cubic ZnRuTi6(111) surface in Pm-3 by ML-r²SCAN -> specific surface energy 2.03 J/m²
monoclinic RbB2IrS5(001) surface in C2, from the bulk band edges by ML-r2SCAN+rVV10 -> ionisation energy 3.25 eV
amorphous SiO2/HfO2 with an oxide layer of 50% C and 50% Sn by ML-r²SCAN (remark: a learned potential made the glass; this method failed a lab check; the HfO2 is largely crystalline) -> gate threshold voltage shift -0.235 V
RhIn/c-BN(001) contact by ML-r²SCAN -> interfacial energy 4.84 J/m²